Surrogate-model predictions for possibly hypothetical materials

Task: estimate the ML-r²SCAN with HSE06 band edges result for interstitial O in CuScO2 in R-3m (remark: further charges may be stable).
Answer: transition level above valence band (+1/0) 0.8 eV

Q: What does ML-DD-RSH-CAM give for Te_Sb in K₂AgSb in Cmcm, orthorhombic (remark: further charges may be stable)?
A: The transition level above valence band (+1/0) is 2.0 eV.

Task: estimate the ML-r²SCAN with HSE06 band edges result for Sr_Ca in Sr₂CaTeO₆ in Fm3̄m, cubic (remark: further charges may be stable).
Answer: transition level above valence band (+1/0) 0.8 eV

Task: estimate the ML-DD-RSH-CAM result for Se_Sb in RbSb in P2₁/c, monoclinic (remark: further charges may be stable).
Answer: transition level above valence band (+1/0) 0.7 eV

Q: What does ML-HSE06 hybrid DFT give for Rh_In in Ag₂In₂TeSe₃ in C2, monoclinic (remark: further charges may be stable)?
A: The transition level above valence band (+1/0) is 0.1 eV.

Task: estimate the ML-DD-RSH-CAM result for Zr_La in La₃Au₃Bi₄ in I4̄3d, cubic (remark: further charges may be stable).
Answer: transition level above valence band (+1/0) 0.7 eV

Q: What does ML-HSE06 hybrid DFT give for Bi vacancy in SrMg2Bi2 in P-3m1 (remark: further charges may be stable)?
A: The transition level above valence band (+1/0) is 1.0 eV.

Task: estimate the ML-HSE06 hybrid DFT result for Irᵢ in YIrH₆ in R3̄m, rhombohedral (remark: further charges may be stable).
Answer: transition level above valence band (+1/0) 2.2 eV

Q: What does ML-HSE06 hybrid DFT give for In on Cd's site in CdSiSb2 in I-42d (remark: further charges may be stable)?
A: The transition level above valence band (+1/0) is 0.9 eV.

Q: What does ML-r²SCAN with HSE06 band edges give for Dy_Na in Na₃AgO₂ in Ibam, orthorhombic (remark: further charges may be stable; 4f levels left out)?
A: The transition level above valence band (+1/0) is 1.9 eV.

Task: estimate the ML-r²SCAN with HSE06 band edges result for Cd on S's site in CdS in F-43m (remark: further charges may be stable).
Answer: transition level above valence band (+1/0) 1.8 eV

Task: estimate the ML-r²SCAN with HSE06 band edges result for Pt_Ti in Ca₂TiAl₄PtO₁₂ in P2₁/c, monoclinic (remark: further charges may be stable).
Answer: transition level above valence band (+1/0) 0.8 eV

Q: What does ML-r²SCAN with HSE06 band edges give for Li_Pa in LiPaO₃ in R3̄, rhombohedral (remark: further charges may be stable)?
A: The transition level above valence band (+1/0) is 1.4 eV.

Task: estimate the ML-HSE06 hybrid DFT result for F_O in ZnPt₃O₆ in Cmmm, orthorhombic (remark: further charges may be stable).
Answer: transition level above valence band (+1/0) 0.7 eV

Q: What does ML-HSE06 hybrid DFT give for Tm_Sr in Ba₅SrO₆ in C2/m, monoclinic (remark: further charges may be stable; 4f levels left out)?
A: The transition level above valence band (+1/0) is 3.5 eV.

Task: estimate the ML-DD-RSH-CAM result for Cl_O in CaB₂O₄ in Pmna, orthorhombic (remark: further charges may be stable).
Answer: transition level above valence band (+1/0) 7.1 eV

Task: estimate the ML-DD-RSH-CAM result for Ta_W in BaWO₄ in I4₁/a, tetragonal (remark: further charges may be stable).
Answer: transition level above valence band (+1/0) 2.4 eV

Q: What does ML-HSE06 hybrid DFT give for Oᵢ in Gd₂MgO₄ in P6₃/mmc, hexagonal (remark: further charges may be stable)?
A: The transition level above valence band (+1/0) is 0.6 eV.

Task: estimate the ML-DD-RSH-CAM result for V_O in Y₂Zr₂₄O₅₁ in Pmm2, orthorhombic (remark: further charges may be stable).
Answer: transition level above valence band (+1/0) 4.7 eV

Q: What does ML-r²SCAN with HSE06 band edges give for V_O in CaO in P6₃mc, hexagonal (remark: further charges may be stable)?
A: The transition level above valence band (+1/0) is 3.4 eV.

Q: What does ML-HSE06 hybrid DFT give for Ba on Hf's site in Ba2HfSe4 in P21/m (remark: further charges may be stable)?
A: The transition level above valence band (+1/0) is 0.7 eV.

Task: estimate the ML-r²SCAN with HSE06 band edges result for Oᵢ in HoNO₄ in I4₁/amd, tetragonal (remark: further charges may be stable; 4f levels left out).
Answer: transition level above valence band (+1/0) 1.2 eV

Q: What does ML-HSE06 hybrid DFT give for Nb_Ti in BaTi₂O₅ in Pnma, orthorhombic (remark: further charges may be stable)?
A: The transition level above valence band (+1/0) is 3.9 eV.

Task: estimate the ML-HSE06 hybrid DFT result for Liᵢ in CsPbH₃ in R3m, rhombohedral (remark: further charges may be stable).
Answer: transition level above valence band (+1/0) 2.2 eV

Task: estimate the ML-DD-RSH-CAM result for a vanadium dopant on a Rh site in MgInRhO₄ in P4₁22, tetragonal (remark: further charges may be stable).
Answer: transition level above valence band (+1/0) 1.6 eV

Task: estimate the ML-HSE06 hybrid DFT result for V_O in Cu₂GaAlO₄ in P3̄m1, trigonal (remark: further charges may be stable).
Answer: transition level above valence band (+1/0) 0.7 eV

Q: What does ML-r²SCAN+rVV10 with HSE06 band edges give for Hᵢ in Ag₃SbSe₂S₂ in C2, monoclinic (remark: further charges may be stable)?
A: The transition level above valence band (+1/0) is 0.9 eV.

Task: estimate the ML-r²SCAN with HSE06 band edges result for Hf vacancy in Hf3CO8 in I-42m (remark: further charges may be stable).
Answer: transition level above valence band (+1/0) 1.3 eV

Task: estimate the ML-HSE06 hybrid DFT result for Al on Zn's site in MgZn2O3 in Imm2 (remark: further charges may be stable).
Answer: transition level above valence band (+1/0) 3.2 eV

Q: What does ML-r²SCAN with HSE06 band edges give for Al_Zn in ZnAlAsS in R3m, rhombohedral (remark: further charges may be stable)?
A: The transition level above valence band (+1/0) is 2.2 eV.

Q: What does ML-HSE06 hybrid DFT give for Pt_Ag in Ag₂MgSnS₄ in I4̄, tetragonal (remark: further charges may be stable)?
A: The transition level above valence band (+1/0) is 0.8 eV.

Task: estimate the ML-r²SCAN+rVV10 with HSE06 band edges result for S vacancy in K3Nd3P4S16 in C2/c (remark: further charges may be stable; 4f levels left out).
Answer: transition level above valence band (+1/0) 0.9 eV